compound & symmetry & functional & result \\
\hline
MnCr2Ir18W2O56 & Cmm2 & ML-r2SCAN+U & intraband plasma frequency 1.34 eV \\
Au$_{5}$Ni$_{2}$Sc$_{2}$Na$_{2}$ & P6$_{3}$/mmc & ML-DFT-r2SCAN & intraband plasma frequency 3.46 eV \\
Nb$_{3}$Se$_{2}$ & I4/mmm & ML-DFT-r2SCAN & intraband plasma frequency 4.18 eV \\
IrV$_{2}$Ti$_{8}$ & C2/m & ML-DFT-r2SCAN & intraband plasma frequency 1.94 eV \\
NdScCr2B8 & Amm2 & ML-DFT-r2SCAN & intraband plasma frequency 1.51 eV \\
RhV$_{2}$Zr$_{12}$C$_{15}$ & I4/m & ML-DFT-r2SCAN & intraband plasma energy at the r2SCAN level 2.65 eV \\
Zn$_{16}$RhSc$_{2}$ & R3m & ML-DFT-r2SCAN & intraband plasma frequency 3.43 eV \\
Zn$_{3}$Ru$_{13}$ & P4mm & ML-DFT-r2SCAN & intraband plasma frequency 3.85 eV \\
Rh$_{6}$ZrGe$_{3}$P & P-6m2 & ML-DFT-r2SCAN & intraband plasma frequency 2.95 eV \\
Sc8P4Se3 & C2/m & ML-DFT-r2SCAN & intraband plasma frequency 2.80 eV \\
Sc21Co8N12Sb7 & Fm-3m & ML-DFT-r2SCAN & intraband plasma frequency 1.41 eV \\
Ca2Rh4ZnBi3 & P-4m2 & ML-DFT-r2SCAN & intraband plasma frequency 3.37 eV \\
AuCuPdMn & I-4m2 & ML-DFT-r2SCAN & intraband plasma frequency 4.49 eV \\
Pt$_{3}$Co$_{4}$ & Immm & ML-DFT-r2SCAN & intraband plasma frequency 5.87 eV \\
Mg2AlIn4GaPt8 & P4/mmm & ML-DFT-r2SCAN & intraband plasma frequency 6.76 eV \\
VAg$_{2}$PdLa & Imm2 & ML-DFT-r2SCAN & intraband plasma frequency 2.46 eV \\
Fe2Pd5Cu & I4/mmm & ML-DFT-r2SCAN & intraband plasma frequency 4.97 eV \\
Pd6Co2Ti & C2/m & ML-DFT-r2SCAN & intraband plasma frequency 3.76 eV \\
Pt$_{2}$RhZrGe$_{2}$ & Pm & ML-DFT-r2SCAN & intraband plasma frequency 3.25 eV \\
AgPdHf & I4mm & ML-DFT-r2SCAN & intraband plasma frequency 4.23 eV \\
La2IrGe3 & Fmmm & ML-DFT-r2SCAN & intraband plasma frequency 1.99 eV \\
La2Rh4Sn3As & P-4m2 & ML-DFT-r2SCAN & intraband plasma frequency 3.40 eV \\
In$_{5}$MgBa$_{6}$ & Cmmm & ML-DFT-r2SCAN & intraband plasma frequency 3.13 eV \\
Ta7Ga12MoPt4 & P-4 & ML-DFT-r2SCAN & intraband plasma frequency 2.27 eV \\
AuSe$_{2}$Br & Cm & ML-r2SCAN+rVV10 & intraband plasma frequency 0.47 eV \\
Sn$_{8}$La$_{5}$Ba$_{5}$ & F-43c & ML-DFT-r2SCAN & intraband plasma frequency 1.00 eV \\
Y$_{2}$SiInGe & Pmmn & ML-DFT-r2SCAN & intraband plasma frequency 3.79 eV \\
La$_{4}$AsIn$_{2}$ & R-3m & ML-DFT-r2SCAN & intraband plasma frequency 1.93 eV \\
RuNiFeGe & F-43m & ML-DFT-r2SCAN & intraband plasma frequency 5.07 eV \\
MnRh$_{3}$Ca$_{2}$Ge$_{4}$ & P-4m2 & ML-DFT-r2SCAN & intraband plasma frequency 3.46 eV \\
PdFeInY & Cm & ML-r2SCAN, from the Fermi surface & direction-averaged plasma frequency 2.82 eV \\
TiSc$_{6}$Te$_{2}$Se$_{3}$ & C2/m & ML-DFT-r2SCAN & intraband plasma frequency 1.94 eV \\